Rough figures, taken from calculations and perturbed at random

| Formula | Space group | System | Theory | Remark | Result |
|---|---|---|---|---|---|
| α-Al2O3 | R-3c | Ti_Al substitutional defect immediately neighbouring the La-on-Al substitution | approximate HSE06 | - | transition level below conduction band (+3/+2) 7.97 eV |
| 3C-SiC | - | C_Si-N_C complex | approximate HSE06 | - | E_B (neutral) 0 eV |
| Sc2O3 | Ia-3 | W migration by the interstitial mechanism, bixbyite, charge +2, unpaired electrons: 2 | approximate HSE06 | - | long-range migration barrier (in all three dimensions) 2.48 eV |
| Si3N4 | P63/m | vanadium migration by the interstitial mechanism, β-phase, charge +2, unpaired electrons: 3 | approximate HSE06 | - | E_mig along [0 0 1] 0.88 eV |
| α-quartz SiO2 | - | extra Li atom between lattice sites and Hf on the Si sublattice on neighbouring sites | approximate HSE06 | the host may rearrange around Hf_Si–Li_i(-1); the host may rearrange around Li_i(-1) | fixed-charge binding energy for Hf_Si(0) + Li_i(-1) → Hf_Si–Li_i(-1) 1.61 eV |
| m-HfO2 | - | N_O substitution | approximate HSE06 | N_O(+5) may not be converged | transition level above valence band (+5/+4) 1.14 eV |
| ZrO2 | P21/c | interstitial Sn atoms in the +4 charge state, monoclinic | approximate HSE06 | - | activation energy for migration (along [1 0 1]) 1.87 eV |
| diamond | - | N on C's site next to interstitial H | approximate HSE06 | - | neutral-state association energy 4.29 eV |
| Hf0.5Zr0.5O2 in hafnia's polar orthorhombic form, with Hf and Zr in alternate (001) planes | - | La_Zr substitutional defect next to W substituting for Hf | approximate HSE06 | - | binding energy for La_Zr(0) + W_Hf(+2) → La_Zr–W_Hf(+2) -0.04 eV |
| CoSi2 | Fm-3m | O on interstitial sites, fluorite-type | approximate r2SCAN | - | migration enthalpy (in all three dimensions) 1.18 eV |
| β-Ga2O3 | - | substitutional Si on the Ga sublattice next to a missing Ga atom | approximate HSE06 | the host may rearrange around Si_Ga–v_Ga(+1); Si_Ga–v_Ga can rearrange into a lower defect | position of the +1/-2 level above the VBM 1.8 eV |
| wurtzite GaN | P63mc | complex of the Si-on-Ga substitution and Mn occupying one Ga site at nearest-neighbour separation | approximate HSE06 | - | ε(+2/+1) referenced to the valence band edge 0.5 eV |